# ML estimates for materials that may not exist (not simulated directly)

With ML-DFT (r2SCAN), we obtain for ZrIrPdTa in Fm-3m, no. 225 a plasma energy ħω_p of 5.68 eV.
With ML-DFT (r2SCAN), we obtain for Zr4PdC2 in P3m1, no. 156 a plasma energy ħω_p of 2.59 eV.
With ML-DFT (r2SCAN), we obtain for NbIn5Al in P-1, no. 2 a plasma energy ħω_p of 4.07 eV.
Calculations on Ni2RhGa in I-4m2, no. 119 with ML-DFT (r2SCAN) yield a plasma energy ħω_p of 4.91 eV.
With ML-DFT (r2SCAN), we obtain for Ba2Ni3Al9 in C2/c, no. 15 a plasma energy ħω_p of 2.63 eV.
With ML-DFT (r2SCAN), we obtain for Rh2AuIn4 in R-3m, no. 166 a plasma energy ħω_p of 5.50 eV.
Calculations on Mo19N27 in P31m with ML-DFT (r2SCAN) yield a plasma energy ħω_p of 1.62 eV.
Calculations on YbCuSi in P63/mmc with ML-DFT (r2SCAN) yield a plasma energy ħω_p of 3.17 eV.
With ML-DFT (r2SCAN), we obtain for Nb3Si in C222_1, no. 20 a plasma energy ħω_p of 2.16 eV.
Calculations on Cu5GaPt6 in P2 with ML-DFT (r2SCAN) yield a plasma energy ħω_p of 5.61 eV.
Calculations on Hf2ZrSb in Cmcm with ML-r2SCAN, from the Fermi surface yield an average Drude plasma frequency of 2.99 eV.
Calculations on Mg4Ta11Al14Zn7 in P2/m, no. 10 with ML-DFT (r2SCAN) yield a plasma energy ħω_p of 2.66 eV.
Calculations on V3GaIn in C2/m, no. 12 with ML-DFT (r2SCAN) yield a plasma energy ħω_p of 1.63 eV.
With ML-DFT (r2SCAN), we obtain for Sc2MnB6 in P4mm a plasma energy ħω_p of 2.07 eV.
Calculations on ScZrZn6 in P-6m2, no. 187 with ML-DFT (r2SCAN) yield a plasma energy ħω_p of 4.15 eV.
Calculations on La6Sc6Al4In10Mo4O5 in P1, no. 1 with ML-DFT (r2SCAN) yield a plasma energy ħω_p of 1.34 eV.
With ML-DFT (r2SCAN), we obtain for Ir8As in I4/mmm, no. 139 a plasma energy ħω_p of 5.01 eV.
With ML-DFT (r2SCAN), we obtain for SnAg2Ti9 in P-1 a plasma energy ħω_p of 1.56 eV.
With ML-DFT (r2SCAN), we obtain for Ca4Ni2Zn5 in P2/m, no. 10 a plasma energy ħω_p of 4.30 eV.
Calculations on Y2ZnSn in P4/mmm with ML-DFT (r2SCAN) yield a plasma energy ħω_p of 3.58 eV.
Calculations on Li2PdBr5 in Cmcm, no. 63 with ML-r2SCAN+rVV10 yield a plasma energy ħω_p of 2.55 eV.
With ML-DFT (r2SCAN), we obtain for TaFe4Ag in F-43m, no. 216 a plasma energy ħω_p of 3.28 eV.
Calculations on La2Fe5Ga4 in Fmmm, no. 69 with ML-DFT (r2SCAN) yield a plasma energy ħω_p of 2.50 eV.
With ML-DFT (r2SCAN), we obtain for SrCa6Mg8Sb2Pd13 in R3, no. 146 a plasma energy ħω_p of 3.00 eV.